ML estimates for real and hypothetical materials (not simulated directly)

According to ML-r²SCAN, the (11-20) V3Zr surface (R3m, no. 160) has a surface energy of 2.09 J/m2.
At the ML-r²SCAN level, the (130) ordered Ca4As0.5P2.5 surface (I-4, no. 82) shows a surface energy of 0.72 J/m2.
At the ML-r²SCAN level, amorphous Mg65Ni23Ta12 (remark: a learned potential made the glass) shows a density of 4.48 g/cm³.
According to ML-r2SCAN+U, NiLi6Br6Cl2 (P-1, no. 2) has an electron effective mass of 11.7 m_e.
According to ML-r²SCAN, PdNiPt3 (R3, no. 146) has a bulk modulus of 230 GPa.
According to ML-r²SCAN, the (011) W2Ti3Ge3 surface (Amm2, no. 38) has a surface energy of 1.94 J/m2.
According to ML-r²SCAN, Na2CdInCl7 (Pnma) has a hole mass of 5.2 m_e.
At the ML-r²SCAN level, the (11-21) Sn2RbCsP2 surface (P3m1, no. 156) shows an ionization potential of 2.85 eV.
At the ML-r2SCAN+rVV10 with HSE06 band edges level, monolayer antimonene on TiSe2 (remark: this method failed a lab check) shows an electron barrier of 1.59 eV.
According to ML-r2SCAN with HSE06 band edges, Al replacing Ge in Ga2BaGe2O8 (C2/c, no. 15) (remark: further charges may be stable) has a transition level above valence band (0/-1) of 1.82 eV.
At the ML-r²SCAN level, Nb3Rh/CdZnTe2(001) shows an interface energy of 0.88 J/m².
At the ML-r2SCAN+rVV10 level, amorphous Si74B26 oxynitride with 14% N (remark: a learned potential made the glass) shows a formation energy of -2.55 eV/atom.
According to ML-r2SCAN+rVV10, non-crystalline gallium indium aluminum oxide (In/(Ga+In+Al) = 0.34, Al/(Ga+In+Al) = 0.15) (remark: a learned potential made the glass) has a density of 5.56 g/cm³.
At the ML-r²SCAN level, the (11-1) SnZr3O7 surface (P2_1, no. 4) shows a surface energy of 0.87 J/m2.
According to ML-r2SCAN with HSE06 band edges, a Zn-on-In antisite in In2ZnMg2TeSe5 (C2, no. 5) (in the growth that favours it most) (remark: further charges may be stable) has a formation energy with Fermi level in mid gap of 0.57 eV.
According to ML-HSE06 + SOC, the interface of In0.0625Al0.0625Ga0.875N with AlN on GaN(0001) (remark: this method failed a lab check) has a hole barrier from the first layer into the second of 0.53 eV.
According to ML-PBEsol+U, Ca3Cu2O5 (Immm) has a static dielectric constant of 16.5.
At the ML-r²SCAN level, Sb3Fe5Pt4Si4 (Fm-3m, no. 225) shows a predicted band gap of 0.00 eV.
At the ML-r²SCAN level, a neutral Au vacancy in InAu2Mg7 (I4/mmm, no. 139) (Au-rich) shows a formation energy of 2.34 eV.
At the ML-HSE06 + SOC level, In0.0625Al0.0625Ga0.875Sb/GaAs0.375Sb0.625 on GaAs(001) (remark: this method failed a lab check) shows an electron barrier from the first layer into the second of 0.08 eV.
According to ML-r²SCAN, the (001) AuPd4V surface (Pmmm, no. 47) has a work function of 4.96 eV.
At the ML-r²SCAN level, the (101) Hg2PCl surface (I-42d, no. 122) shows a surface energy of 0.20 J/m2.
According to ML-r2SCAN+rVV10, KBrCl (I4/mmm) has a hole mass of 2.13 m_e.
According to an ML model of the study of a defect (r2SCAN+rVV10, against HSE06's band edges), In on Si's site in Cd2SnSiAs4 (I-4) (remark: further charges may be stable) has a defect's formation energy in mid-gap, under the growth that favours it of 0.44 eV.